Surrogate-model predictions

Calculations on substitutional Ca on the Si site adjacent to an interstitial Be atom (Ca_Si–Beᵢ) in quartz (silica) [P3₂21] with ML-estimated DFT-HSE06 (remark: shallow levels aren't counted) yield a transition level below conduction band (-1/-2) of 1.19 eV.
Calculations on substitutional K on the Hf site adjacent to a native O interstitial (K_Hf–Oᵢ) in o-hafnium oxide [Pca2₁] with ML-predicted DFT-HSE06 yield a binding energy (positive if they attract) (between neutral defects) of 1.59 eV.